Output of a DFT surrogate for materials that may not exist (not first-principles results):

ML-r2SCAN+rVV10 with HSE06 band edges run on 1L-arsenene supported on Sn(100) (remark: this method failed a lab check) finished: Schottky barrier Φn = 0.70 eV
ML-r2SCAN+U run on Ca3Ge3Mo2O12 (Ia-3d, no. 230) finished: effective mass of electrons = 0.44 m0
ML-r2SCAN+rVV10 with HSE06 band edges run on KAs(001)/AlSb(111)B finished: valence-band edge of KAs above that of AlSb = 0.10 eV
ML-PBEsol+U run on Hf2GeO6 (P321, no. 150) finished: εs = 21.4
an ML model of a learned potential run on a-GeAsSe (atomic ratio Ge:As:Se = 37:33:30) finished: mass density (ρ) = 4.69 g/cm³
ML-r2SCAN run on ScVW4Al2 (P4/mmm) finished: bare plasma frequency ωpl = 3.26 eV
ML-HSE06 run on lithium antimonate(10-11) (R3c, no. 161), from the bulk band edges finished: ionization energy = 8.84 eV
ML-r2SCAN+U+rVV10 run on CuN4H12O4 (C2/m, no. 12) finished: ΔHf = -0.65 eV atom⁻¹
ML-r2SCAN run on yttrium zirconium titanium germanide YZr6Ti2Ge4 (P6/mmm, no. 191) finished: modulus of rigidity = 70 GPa
ML-r2SCAN+rVV10 run on lanthanum yttrium nitride La3YN (Pm-3m, no. 221), Y_La + La_Y antisite pair, charge: 0 finished: site-exchange energy for two neighboring atoms = 0.14 eV
ML-r2SCAN run on BBe2 (P6_3/mmc, no. 194) finished: modulus of rigidity = 169 GPa
ML-DD-r2SCANH run on Sc4Ge3O12 (P-1) finished: estimated E_gap = 6.64 eV